Formula, Functional, Remark, Electron barrier [eV]
GaN covered by a-Ta0.7Si0.3O2.35, ML-r2SCAN with hybrid band edges, a learned potential made the glass; this method failed a lab check, 1.56
amorphous Tm0.9Hf0.1O0.94N0.4 on GaN, ML-r2SCAN with hybrid band edges, a learned potential made the glass; this method failed a lab check; 4f levels left out, 0.99
amorphous Ge0.9Ga0.1O1.67N0.19 on monolayer MoTe2, ML-r2SCAN with hybrid band edges, a learned potential made the glass; this method failed a lab check, -0.07
amorphous Ta0.6Ga0.4O2.1 on 4H-SiC, ML-r2SCAN with hybrid band edges, a learned potential made the glass; this method failed a lab check, 0.49
amorphous Ca0.5Zr0.5O1.29N0.14 on 4H-SiC, ML-r2SCAN with hybrid band edges, a learned potential made the glass; this method failed a lab check, 0.05
amorphous Be2Y2O5 on GaN, ML-r2SCAN with hybrid band edges, a learned potential made the glass; this method failed a lab check, 1.93
4H-SiC covered by a-Ge0.8Ta0.2O2.1, ML-r2SCAN with hybrid band edges, a learned potential made the glass; this method failed a lab check, 0.43
amorphous In0.8N0.2O1.7 on 4H-SiC, ML-r2SCAN with hybrid band edges, a learned potential made the glass; this method failed a lab check, -1.85